Approximate values: calculated results with some random noise added.

For the electron barrier from the lower sheet into the upper of a PtS₂/WSeTe heterobilayer, approximate r2SCAN+rVV10 with HSE06 band edges yields -1.2 eV.
For reference, the approximate r2SCAN+rVV10 with HSE06 band edges electron barrier from the lower sheet into the upper for an In2Se3-oct/SbI₃ heterobilayer is about -1.4 eV.
Entry for a LaOBr/phosphorene heterobilayer: approximate r2SCAN+rVV10 with HSE06 band edges electron barrier from the lower sheet into the upper = about 1.61 eV.
In the approximate r2SCAN+rVV10 with HSE06 band edges description of a Bi₂Te₂Se/GaTe heterobilayer, the electron barrier from the lower sheet into the upper is about -1.34 eV.
Entry for a MoTeS/WSeTe heterobilayer (remark: unreliable, as it has next to no gap): approximate r2SCAN+rVV10 with HSE06 band edges electron barrier from the lower sheet into the upper = about -1.32 eV.
The approximate r2SCAN+rVV10 with HSE06 band edges electron barrier from the lower sheet into the upper for WS2 on MoSi2N4 is -0.01 eV.
System: a PbBi₂Te₄/WSi₂N₄ heterobilayer; functional: approximate r2SCAN+rVV10 with HSE06 band edges; electron barrier from the lower sheet into the upper: -2.4 eV.
Note on Bi2Te2S on Cu2WS4: electron barrier from the lower sheet into the upper with approximate r2SCAN+rVV10 with HSE06 band edges is -0.90 eV.
In the approximate r2SCAN+rVV10 with HSE06 band edges description of a ZrS₃/GaSe heterobilayer, the electron barrier from the lower sheet into the upper is -1.03 eV.
The electron barrier from the lower sheet into the upper obtained with approximate r2SCAN+rVV10 with HSE06 band edges for PtTeSe on PdSe2 is -1.16 eV.
The approximate r2SCAN+rVV10 with HSE06 band edges functional places the electron barrier from the lower sheet into the upper for a CdCl₂/In2Se3-tet heterobilayer at 0.57 eV.
Entry for a BN/TiNBr heterobilayer: approximate r2SCAN+rVV10 with HSE06 band edges electron barrier from the lower sheet into the upper = 4.22 eV.
For WTe2 on PtS2, the approximate r2SCAN+rVV10 with HSE06 band edges electron barrier from the lower sheet into the upper is about 0.1 eV.
Entry for a PtTeS/MoSTe heterobilayer (remark: unreliable, as it has next to no gap): approximate r2SCAN+rVV10 with HSE06 band edges electron barrier from the lower sheet into the upper = about -1.18 eV.
As for MoSTe on phosphorene, the electron barrier from the lower sheet into the upper with approximate r2SCAN+rVV10 with HSE06 band edges comes out at 0.66 eV.
Here the electron barrier from the lower sheet into the upper for a WSi₂N₄/SnSe₂ heterobilayer (remark: unreliable, as it has next to no gap) is given by approximate r2SCAN+rVV10 with HSE06 band edges as about 2.11 eV.
The electron barrier from the lower sheet into the upper that approximate r2SCAN+rVV10 with HSE06 band edges assigns to a PtSSe/MoTe₂ heterobilayer is -0.77 eV.
Applied to a HfS₂/SbI₃ heterobilayer, approximate r2SCAN+rVV10 with HSE06 band edges gives the electron barrier from the lower sheet into the upper as about -0.4 eV.
